Estimated by a model fitted to DFT

Sr occupying one Mg site and Zr substituting for Mg side by side in MgO (Fm-3m) was studied in estimated HSE06, where its complex binding energy, Sr_Mg(0) + Zr_Mg(+1) → Sr_Mg–Zr_Mg(+1) equals 0.08 eV.
Interstitial copper beside interstitial chlorine in c-Si was studied in surrogate HSE06, where its binding energy (positive if they attract) (Cl_i(+1) + Cu_i(0) → Cl_i–Cu_i(+1)) equals 0.51 eV.
The Cl_Si-O_C complex in 3C-SiC was studied in ML-predicted HSE06, where its binding energy in the neutral charge state equals 3.57 eV.
Within ML-predicted HSE06, the nearest-neighbour pair of Ga occupying one Y site and an extra Co atom between lattice sites in bixbyite Y2O3 (remark: shallow levels aren't counted) is found to have an energy of the +2/+1 transition below the conduction band bottom of 3.17 eV.
Within surrogate HSE06, As(i)^+5 in GaN (P63mc) (wurtzite) is found to have a migration enthalpy of 2.1 eV.
Within surrogate HSE06, a nearest-neighbor pair of a Li_i interstitial and manganese on the hafnium site in monoclinic HfO2 (P21/c) is found to have a fixed-charge binding energy for Mn_Hf(+2) + Li_i(+1) → Mn_Hf–Li_i(+3) of -0.07 eV.
Ag in place of one Zr atom next to Sn on the Zr site in monoclinic ZrO2 was studied in ML-estimated HSE06, where its charge-conserving binding energy for Ag_Zr(+1) + Sn_Zr(0) → Ag_Zr–Sn_Zr(+1) equals 0.28 eV.
Phosphorus at a silicon site next to yttrium in place of one silicon atom in α-quartz SiO2 was studied in ML-HSE06, where its binding energy (positive if they attract) (P_Si(+1) + Y_Si(0) → P_Si–Y_Si(+1)) equals 0.85 eV.
One Ca atom in place of a host Zr atom immediately neighbouring Y on the Hf sublattice in Hf0.5Zr0.5O2 in hafnia's polar orthorhombic form, with Hf and Zr in alternate (001) planes was studied in ML-HSE06, where its charge-conserving binding energy for Ca_Zr(0) + Y_Hf(-1) → Ca_Zr–Y_Hf(-1) equals 0.28 eV.
The F-on-O substitution directly beside As occupying one O site in beta-Ga2O3 was studied in ML-HSE06, where its binding energy (positive if they attract) (between neutral defects) equals 2.27 eV.
Within ML-estimated HSE06, the Al_Cu-F_i pair in Cu2O (Pn-3m) is found to have a binding energy (positive if they attract) (Al_Cu(0) + F_i(-1) → Al_Cu–F_i(-1)) of 0.47 eV.
Diffusing Ta interstitials [+5] in Y3Al5O12 (garnet) was studied in estimated r2SCAN, where its migration barrier equals 1.72 eV.